Within ML-r2SCAN+rVV10, trigonal Cs2K7Te8Mo7 (P312, no. 149) is found to have a shear modulus of 10.1 GPa.

orthorhombic K2BaCo3S11 (P212121, no. 19) was studied in ML-HSE06 hybrid DFT, where its estimated energy gap equals 1.55 eV.

triclinic Ca4Zn3Ga2Sb4P2 (P-1, no. 2) was studied in ML-HSE06 hybrid DFT, where its high-frequency dielectric constant ε_∞ equals 11.9.

Within ML-r2SCAN meta-GGA, the orthorhombic LaSmZr2O7(110) surface (Imma, no. 74) is found to have a surface energy γ of 1.28 J/m^2.

Within ML-HSE06 + spin-orbit coupling, the junction between Ge0.0625Si0.9375 and In0.0625Al0.8125Ga0.125As grown on InAs0.75P0.25(001) (remark: this method failed a lab check) is found to have a conduction band step from Si0.9375Ge0.0625 to In0.0625Al0.8125Ga0.125As of 0.83 eV.

CeCrCoMoO8 (P-1) was studied in ML-r2SCAN+U (remark: without LO-TO splitting), where its ω_max(Γ) equals 834 cm-1.

Within ML-r2SCAN meta-GGA, crystalline HfTi on amorphous Al2O3 (remark: a learned potential made the glass; this method failed a lab check) is found to have an effective work function of 3.60 eV.

Within an ML model of a dielectric-dependent hybrid + spin-orbit coupling, KTa0.5Nb0.5O3/CaTiO3 on KNb0.75Sb0.25O3(001) (remark: this method failed a lab check) is found to have a conduction band step from KTa0.5Nb0.5O3 to CaTiO3 of 0.51 eV.

Within ML-HSE06 hybrid DFT, tetragonal Cs2RbZnF5 (I4/mcm, no. 140) is found to have an estimated energy gap of 6.75 eV.

Within an ML model of the study of a defect (r2SCAN+rVV10, against HSE06's band edges), a H interstitial defect (H_i) in tetragonal CaIn2GeAs4 (I-42m, no. 121) (remark: further charges may be stable) is found to have an E_form (mid-gap Fermi level, growth conditions favoring the defect) of 1.15 eV.

monoclinic C11H12N4O (C2/c, no. 15) was studied in ML-r2SCAN meta-GGA, where its r2SCAN electronic dielectric constant equals 2.95.

monoclinic Ag3Ge2As4N6O30 (C2/c, no. 15) was studied in ML-HSE06 hybrid DFT, where its estimated energy gap equals 1.26 eV.

Within ML-r2SCAN meta-GGA, tetragonal La3Hf4Ni2Ge2Pd9 (P4/mmm, no. 123) is found to have a Drude plasma frequency of 3.17 eV.

Within ML-GGA-PBEsol, trigonal TiZr2N3 (P-3m1, no. 164) is found to have an incompressibility of 276 GPa.

Ca and Ga on each other's sites in GaCa (Pm-3) (charge: 0) was studied in ML-r2SCAN meta-GGA, where its energy required to interchange two atoms on nearby lattice sites equals 2.28 eV.

Zn0.9Al0.1O1.05 deposited on GaN was studied in ML-r2SCAN with hybrid band edges (remark: a learned potential made the glass; this method failed a lab check), where its conduction band offset (Zn0.9Al0.1O1.05 relative to GaN) equals -0.39 eV.

Within ML-r2SCAN+rVV10, monoclinic NaLa2GaS5 (C2/c, no. 15) is found to have an electron band mass of 0.83 m_e.

Within ML-r2SCAN+rVV10, triclinic Y3ZrAgGeSe6S2 (P-1, no. 2) is found to have a m_h of 0.79 m_e.

the orthorhombic Pt3Mn4Ga4(011) surface (Immm, no. 71) was studied in ML-RPBE, where its RPBE E_ad(OH) equals -0.47 eV.

Within ML-r2SCAN meta-GGA, Mg in Cu at 600 K is found to have a Gibbs free energy of grain boundary segregation of -0.46 eV.

Within ML-r2SCAN+rVV10 with HSE06 band edges, a NiSi2(111) contact to monolayer α-In2Se3 (octahedral In down) (remark: this method failed a lab check) is found to have a Φ_Bn of -0.44 eV.

Within ML-r2SCAN meta-GGA, Sb on F-terminated diamond(110) is found to have an interfacial energy γ of -4.09 J/m^2.

Within ML-r2SCAN+rVV10, the cubic NbAlTc2(211) surface (Fm-3m, no. 225) is found to have a work function φ of 4.29 eV.

Within ML-r2SCAN+rVV10, the (100) surface of Ti3SbO (Pm-3m) is found to have a work function φ of 3.46 eV.

A Hf self-interstitial (Hf_i) in orthorhombic MgHf2O5 (Cmcm, no. 63) (Δμ at the growth limit of lowest defect ΔH_f) was studied in ML-r2SCAN with HSE06 band edges (remark: further charges may be stable), where its formation energy ΔE_f with the Fermi level at the center of the bandgap equals -2.01 eV.

Within ML-HSE06 hybrid DFT, orthorhombic AlIn2BH8 (Pnma, no. 62) is found to have a high-frequency dielectric constant ε_∞ of 4.53.

the junction between In0.4375Ga0.5625As0.6875Sb0.3125 and AlSb grown on InP0.5Sb0.5(110) was studied in ML-HSE06 + spin-orbit coupling (remark: this method failed a lab check), where its conduction band step from In0.4375Ga0.5625As0.6875Sb0.3125 to AlSb equals 1.43 eV.

Ir2CuGa (Fm-3m) was studied in ML-r2SCAN meta-GGA, where its ΔE_f equals -0.15 eV per atom.

Within ML-HSE06 hybrid DFT, Ga2AsTe2 (P1) is found to have an estimated energy gap of 1.21 eV.

Within ML-r2SCAN+U and HSE06, Mg8Ta3NbFe4O24 (P1) is found to have a high-frequency dielectric constant ε_∞ of 4.26.

BaMg(O2)2 (P-1) was studied in ML-PBE0, where its ε_s equals 11.5.

Si36.4In5.9O9.8N47.9 glass was studied in ML-r2SCAN+rVV10 (remark: a learned potential made the glass), where its density ρ equals 3.54 g cm⁻³.